RuAl (110) in contact with PbWO₄ (001) (scheelite type) was studied in ML-r²SCAN+rVV10 with HSE06 band edges, where its electron Schottky barrier equals 1.53 eV.

Pb (001) in contact with In₂O₃ (011̄2) (corundum structure) was studied in ML-r²SCAN+rVV10 with HSE06 band edges, where its electron Schottky barrier equals -0.26 eV.

Mo (110) in contact with TeO₂ (101) (paratellurite type) was studied in ML-r²SCAN+rVV10 with HSE06 band edges, where its electron Schottky barrier equals 1.77 eV.

NiAl (110) in contact with Zr-terminated CaZrO₃ (010) (orthorhombic perovskite type) was studied in ML-r²SCAN+rVV10 with HSE06 band edges, where its electron Schottky barrier equals 2.13 eV.

Within ML-r²SCAN+rVV10 with HSE06 band edges, Fe (110) in contact with TiO2-terminated SrTiO₃ (001) (cubic perovskite type) is found to have an electron Schottky barrier of 0.23 eV.

Within ML-r²SCAN+rVV10 with HSE06 band edges, Pt(001) on BeO(11−20) (wurtzite structure) is found to have an electron Schottky barrier of 5.88 eV.

TiAl(101) on BaO(001) (rock salt structure) was studied in ML-r²SCAN+rVV10 with HSE06 band edges, where its electron Schottky barrier equals 0.10 eV.

Within ML-r²SCAN+rVV10 with HSE06 band edges, Rh (111) in contact with ZrO₂ (111) (baddeleyite structure) is found to have an electron Schottky barrier of 1.85 eV.